Machine-learning estimates, not calculations

| crystal | theory | remark | work of separation [J/m²] |
|---|---|---|---|
| Fm-3m DyH2(111) on 4H SiC(0001)A | estimated r2SCAN+rVV10 | this method failed a lab check: work of separation | 3.2 |
| VN(100) deposited on TaB(010) | estimated r2SCAN+rVV10 | - | 3.5 |
| P63/mmc Hf(10-11) on Cmcm Nb2B3(111) | estimated r2SCAN+rVV10 | - | 4.2 |
| Ir2Si(010) deposited on HoS(100) | estimated r2SCAN+rVV10 | - | 2.3 |
| Gd2BiO2(001) deposited on LiPd(10-10) | estimated r2SCAN+rVV10 | - | 2.6 |
| Ti(10-11) deposited on Re(10-11) | estimated r2SCAN+rVV10 | - | 5.8 |
| Pnma SrCaGe(001) on Pnma Sr2Ge(010) | estimated r2SCAN+rVV10 | - | 1 |
| Mo5Si3(100) deposited on K2PtCl4(001) | estimated r2SCAN+rVV10 | this method failed a lab check: work of separation | 1.6 |